ML estimates

When SrIr6Ta12 (R-3m) is calculated with ML-DFT (r2SCAN), the predicted energy gap is 0.00 eV.
We ran ML-DFT (r2SCAN) on V₅N₃ (C2/c) and found that its predicted energy gap is 0.00 eV.
We ran ML-SCAN on SnTiO4 (P21/c) and found that its predicted energy gap is 2.41 eV.
We ran ML-DFT (r2SCAN) on Ba₂La₅Mg₂Cu₃O₁₆ (P2/m) and found that its predicted energy gap is 0.75 eV.